Estimates, from a fitted model

ML-estimated longitudinal sound velocity of AlSnTe3 at 300 K: 2.67 km s⁻¹
ML-estimated work function φ of Na0.94Ti0.8Ni0.2O2 at 300 K: 3.75 eV